amorphous La85Al9Si6 oxynitride with 48% N by ML-r2SCAN+rVV10 (remark: a learned potential made the glass) => tensile modulus 75 GPa
amorphous Y86W14 oxide by ML-r2SCAN+rVV10 (remark: a learned potential made the glass) => tensile modulus 104 GPa
amorphous Fe87B8Co5 by ML-DFT-r2SCAN (remark: a learned potential made the glass; the modulus is about 15% above a fully relaxed glass's) => tensile modulus 153 GPa
glassy Hf₀.₄₇Ti₀.₃Y₀.₂₃ON₀.₅₉ by ML-r2SCAN+rVV10 (remark: a learned potential made the glass) => tensile modulus 144 GPa
glassy Sc₂O₃-Ta₂O₅-HfO₂ (molar ratio 57.8:14.7:27.6) by ML-r2SCAN+rVV10 (remark: a learned potential made the glass) => tensile modulus 135 GPa
glassy B₁₀N₂₂Si₆₈ (density 2.655 g/cm³) by ML-r2SCAN+rVV10 (remark: a learned potential made the glass) => tensile modulus 156 GPa
glassy TeO₂-doped TiO₂ (21 mol% TeO₂) by ML-r2SCAN+rVV10 (remark: a learned potential made the glass) => tensile modulus 93 GPa
glassy Hf₀.₆Y₀.₂₈Si₀.₁₂O₀.₇₄N₀.₇₄ by ML-r2SCAN+rVV10 (remark: a learned potential made the glass) => tensile modulus 141 GPa
a-Co₆₀Ca₃₁B₉ by ML-DFT-r2SCAN (remark: a learned potential made the glass; the modulus is about 15% above a fully relaxed glass's) => tensile modulus 56 GPa
a-Mo₇₆Co₁₀Ti₇P₇ by ML-DFT-r2SCAN (remark: a learned potential made the glass; the modulus is about 15% above a fully relaxed glass's) => tensile modulus 167 GPa
glassy Ti₄₁N₂₂Zr₂₀Y₁₇ by ML-DFT-r2SCAN (remark: a learned potential made the glass; the modulus is about 15% above a fully relaxed glass's) => tensile modulus 103 GPa
glassy SiO₂-B₂O₃-P₂O₅ (molar ratio 64.9:25:10.1) by ML-r2SCAN+rVV10 (remark: a learned potential made the glass) => tensile modulus 46.4 GPa
glassy Te₄₇In₃₁Ge₂₂ by ML-r2SCAN+rVV10 (remark: a learned potential made the glass) => tensile modulus 31.4 GPa
glassy La₂O₃-SiO₂ (molar ratio 73.9:26.1) by ML-r2SCAN+rVV10 (remark: a learned potential made the glass) => tensile modulus 78 GPa
amorphous Al38Zn33Ga22Co7 oxide by ML-r2SCAN+rVV10 (remark: a learned potential made the glass) => tensile modulus 112 GPa
glassy TeO₂-Al₂O₃-ZrO₂ (molar ratio 58.5:17:24.6) by ML-r2SCAN+rVV10 (remark: a learned potential made the glass) => tensile modulus 68 GPa
glassy Si₃₆Ge₃₅Se₂₄Ag₅ by ML-r2SCAN+rVV10 (remark: a learned potential made the glass) => tensile modulus 69 GPa
amorphous Fe64Ge23Al13 by ML-DFT-r2SCAN (remark: a learned potential made the glass; the modulus is about 15% above a fully relaxed glass's) => tensile modulus 123 GPa
amorphous Si73Ni8Cr19 at 2.364 g/cm³ by ML-r2SCAN+rVV10 (remark: a learned potential made the glass) => tensile modulus 132 GPa
glassy Ge₃₇Te₃₆P₂₇ by ML-r2SCAN+rVV10 (remark: a learned potential made the glass) => tensile modulus 32.4 GPa
amorphous Ni84H16 at 2.255 g/cm³ by ML-r2SCAN+rVV10 (remark: a learned potential made the glass) => tensile modulus 145 GPa
glassy BaO-Nb₂O₅-Ta₂O₅ (molar ratio 92.5:6.5:1.1) by ML-r2SCAN+rVV10 (remark: a learned potential made the glass) => tensile modulus 39.7 GPa
glassy H₅₆N₂₉W₁₅ (density 1.892 g/cm³) by ML-r2SCAN+rVV10 (remark: a learned potential made the glass) => tensile modulus 82 GPa
glassy Ta₂O₅-Lu₂O₃-ZnO (molar ratio 46.4:32.1:21.4) by ML-r2SCAN+rVV10 (remark: a learned potential made the glass) => tensile modulus 103 GPa